{"compound": "tetragonal BaHI(001) with a tetragonal NbRu(101) overlayer", "method": "ML-r²SCAN+rVV10", "remark": "this method failed a lab check", "ideal work of separation (W_sep) [J m-2]": 0.75}
{"compound": "orthorhombic InSbS3(001) with a cubic CeO2(111) overlayer", "method": "ML-r²SCAN+rVV10", "remark": "this method failed a lab check", "ideal work of separation (W_sep) [J m-2]": 0.41}
{"compound": "cubic AgCl(110) with a cubic CdSe(110) overlayer", "method": "ML-r²SCAN+rVV10", "remark": "this method failed a lab check", "ideal work of separation (W_sep) [J m-2]": 0.82}
{"compound": "F-43m CdSe(110) on Fd-3m ZnGa2O4(110)", "method": "ML-r²SCAN+rVV10", "remark": "this method failed a lab check", "ideal work of separation (W_sep) [J m-2]": 0.90}